| crystal | space group | case | method | remark | result |
|---|---|---|---|---|---|
| Ba3Se2P4 | P21/c | As on P's site, in the growth that favours it most | ML-r2SCAN+rVV10 with HSE06 band edges | further charges may be stable | formation energy with Fermi level in mid gap -0.02 eV |
| La2PtCoO6 | P-1, triclinic | - | ML-r2SCAN+U | - | hole mass 2.61 m_e |
| amorphous Ta83Bi12Ti5 oxide | - | - | ML-r²SCAN | a learned potential made the glass | static dielectric constant 20.9 |
| YGa2 | I41/amd | (101) surface | ML-r²SCAN | - | work function 3.70 eV |
| Li2SrCu3Al3 | P63/mcm, hexagonal | - | ML-r2SCAN+rVV10 | - | shear modulus 38.1 GPa |
| Y4As4O11 | P1, triclinic | - | ML-r²SCAN | - | static permittivity 12.5 |
| LiHoBiS2O2 | P-1 | - | ML-r²SCAN | - | bulk modulus 56 GPa |
| amorphous tantalum aluminum zirconium oxide (Al/(Ta+Al+Zr) = 0.29, Zr/(Ta+Al+Zr) = 0.21) | - | - | ML-r2SCAN+rVV10 | a learned potential made the glass | formation energy -3.20 eV/atom |
| Ga8Al8SbAs8P7 | P1, triclinic | - | ML-r2SCAN and r2SCAN+rVV10 | - | electronic permittivity 9.5 |
| ZrO2 with a Ni3Cu overlayer, with 4.5 O/nm² at the interface | - | - | ML-r²SCAN | a learned potential made the glass; this method failed a lab check | effective work function 5.03 eV |
| PrSnS2 | P4/mmm, tetragonal | - | ML-r2SCAN+rVV10 | - | bulk modulus 68 GPa |
| Mg2SiC2 | P42/nmc | (102) surface | ML-r2SCAN+rVV10 | - | ionization potential 3.68 eV |
| In2GaFeAs4 | P-1 | - | ML-DD-r2SCANH with spin-orbit coupling | - | predicted band gap 0.68 eV |
| TlHfCl7 | Pmc21, orthorhombic | (100)-oriented surface | ML-r2SCAN+rVV10 | - | surface energy 0.14 J/m² |
| Mg(0001) on N-ended Ta2N(0001) (ε-Fe2N structure) | - | - | ML-r2SCAN+rVV10 | this method failed a lab check | work of separation 2.18 J/m² |
| TiSnS4 | Cm, monoclinic | - | ML-r²SCAN | - | shear modulus 18.6 GPa |
| Ca3GeO5 | P4/ncc | (321) surface | ML-r2SCAN+rVV10 | - | surface energy 1.29 J/m² |
| Ba3In3Si2TaO14 | P3, trigonal | - | ML-HSE | - | predicted band gap 4.60 eV |
| TlScGeS3 | P-3m1 | - | ML-r²SCAN | - | hole mass 0.53 m_e |
| CaLa3N4 | Pm-3m | (100) surface | an ML model of the study of adsorption in HSE06 (starting from r2SCAN's structures) | - | adsorption energy of N by HSE06 0.30 eV |
| Zr30Ti10In2Re3 | R-3, rhombohedral | - | ML-r²SCAN | - | energy of formation -0.05 eV per atom |
| Y6Zr6AsSe2S5 | I4/mmm, tetragonal | neutral V_As, As-rich chemical potentials | ML-r²SCAN | - | defect formation energy 4.00 eV |
| two-layer OS2 | - | - | ML-r2SCAN+rVV10 | this method failed a lab check | work of separation 0.214 J/m² |
| amorphous Te-S (11 at.% S, balance Te) | - | - | ML-r2SCAN+D3 | a learned potential made the glass | predicted gap without tail states 0.85 eV |